Estimated by a model fitted to DFT

crystal	symmetry	system	theory	result
diamond cubic Si	Fd-3m	In on Si's site next to O on Si's site	ML-hybrid DFT (HSE06)	binding energy Eb (positive = bound) for neutral defects 2.24 eV
baddeleyite (ZrO2)	-	Co in an interstitial position neighboring a Si-on-O substitution	surrogate hybrid DFT (HSE06)	binding energy Eb (positive = bound) for Fermi level in the middle of the gap 0.18 eV
ZnO	-	Br-on-O substitution neighboring a B-on-Zn substitution	estimated hybrid DFT (HSE06)	binding energy Eb (positive = bound) for Fermi level at the conduction band minimum -0.16 eV
zinc-blende GaP	F-43m	Al on Ga's site next to Se on P's site	estimated hybrid DFT (HSE06)	binding energy Eb (positive = bound) for Fermi level at the conduction band minimum 0.02 eV
zinc-blende ZnSe	F-43m	Li on Zn's site next to Mg on Zn's site	estimated hybrid DFT (HSE06)	binding energy Eb (positive = bound) for neutral defects 0.04 eV
rutile GeO2	No. 136	Nb-on-Ge substitution neighboring a Mo-on-Ge substitution	surrogate hybrid DFT (HSE06)	binding energy Eb (positive = bound) for Mo_Ge (q = +2) + Nb_Ge (q = +1) -> (Mo_Ge–Nb_Ge) (q = +3) -0.48 eV
alpha-Al2O3	R-3c	Hf on Al's site next to interstitial Na	estimated hybrid DFT (HSE06)	binding energy Eb (positive = bound) for neutral defects 2.16 eV
zincblende Si0.5Ge0.5	-	N in an interstitial position neighboring a Br-on-Si substitution, ordered alloy phase	estimated hybrid DFT (HSE06)	binding energy Eb (positive = bound) for Fermi level at the conduction band minimum 0.61 eV
HfZrO4	Pc	B on Zr's site next to P on O's site, an ordered alloy	ML-predicted hybrid DFT (HSE06)	binding energy Eb (positive = bound) for B_Zr (q = -1) + P_O (q = +7) -> (B_Zr–P_O) (q = +6) 4.58 eV
4H-SiC	No. 186	Pd-on-Si substitution neighboring a C-on-Si antisite	ML-hybrid DFT (HSE06)	binding energy Eb (positive = bound) for C_Si (q = 0) + Pd_Si (q = -2) -> (C_Si–Pd_Si) (q = -2) 0.15 eV
C	No. 227	F in an interstitial position neighboring Sn on a lattice site	ML-estimated hybrid DFT (HSE06)	binding energy Eb (positive = bound) for Fermi level at the conduction band minimum 0.04 eV
HfSiO4	I41/amd	Sn on Hf's site next to W on Hf's site	estimated hybrid DFT (HSE06)	binding energy Eb (positive = bound) for neutral defects 0 eV